Surrogate-model predictions

Calculations on the complex formed by the nitrogen interstitial and substitutional oxygen (N_{i}–O_{Si}) in diamond cubic Si with surrogate hybrid DFT (HSE06) yield an E_bind (n-type limit, E_F = E_c, positive if bound) of 2.05 eV.

With ML-estimated hybrid DFT (HSE06), we obtain for the complex formed by the chromium interstitial and titanium on the hafnium site (Cr_{i}–Ti_{Hf}) in baddeleyite-type HfO2 (remark: shallow levels aren't counted) a transition level ε(2+/3+) measured from the VBM of 2.08 eV.

With estimated hybrid DFT (HSE06), we obtain for the complex formed by zinc on the zirconium site and boron on the zirconium site (Zn_{Zr}–B_{Zr}) in baddeleyite (ZrO2) an E_bind (B_{Zr}¹⁻ + Zn_{Zr}²⁻ -> (B_{Zr}-Zn_{Zr})³⁻, positive if bound) of 0.15 eV.

With estimated hybrid DFT (HSE06), we obtain for the complex formed by fluorine on the sulfur site and chlorine on the sulfur site (F_{S}–Cl_{S}) in molybdenite (MoS2) (P63/mmc) (remark: shallow levels aren't counted) a transition level ε(0/1+) measured from the VBM of 0.62 eV.

With ML-hybrid DFT (HSE06), we obtain for the complex formed by manganese on the gallium site and carbon on the oxygen site (Mn_{Ga}–C_{O}) in beta-Ga2O3 (C2/m) (remark: shallow levels aren't counted) a transition level ε(2-/1-) measured from the VBM of 4.09 eV.

With surrogate hybrid DFT (HSE06), we obtain for the complex formed by the nitrogen interstitial and an oxygen vacancy (N_{i}–V_{O}) in HfZrO4 (Pc) (an ordered alloy) an E_bind (neutral defects, positive if bound) of 2.95 eV.

With ML-predicted hybrid DFT (HSE06), we obtain for the complex formed by a native oxygen interstitial and a native aluminum interstitial (O_{i}–Al_{i}) in theta-Al2O3 an E_bind (Al_{i}³⁺ + O_{i}⁰ -> (Al_{i}-O_{i})³⁺, positive if bound) of 0.67 eV.

Calculations on zinc interstitial migration in diamond-cubic C (doubly positive) with surrogate DFT (r2SCAN) yield a migration barrier of 1.24 eV.